Learned estimates of DFT results for possibly hypothetical materials:

- interface of In0.625Al0.375As0.5625P0.4375 with GaAs, pseudomorphic on GaAs(110): ML-HSE06 + SOC (remark: this method failed a lab check) electron barrier from the first layer into the second -0.1 eV
- Si5O(PO4)6 [R-3], N-on-O substitution (NO): ML-r²SCAN with HSE06 band edges (remark: further charges may be stable) transition level above valence band (+1/0) 0.5 eV
- Ge17Se27Te56 glass: ML-r²SCAN+rVV10 (remark: a learned potential made the glass) formation energy 0.0 eV/atom
- CaZr2WO8 [I-42m], Co-on-W substitution (CoW): ML-r²SCAN with HSE06 band edges (remark: further charges may be stable) transition level above valence band (+1/0) 1.1 eV